Co2Te3Se (C2/m), (111) surface by ML-r2SCAN+rVV10 => surface energy 0.5 J/m2